Estimated by a model fitted to DFT

formula, theory, remark, interfacial work of separation [J/m²]
Ag₂F(011̄1)/P₂O₅(100), ML-predicted r2SCAN+rVV10, this method failed a lab check: work of separation, 0.3
LiZn(110)/Pd(100), ML-predicted r2SCAN+rVV10, -, 3.7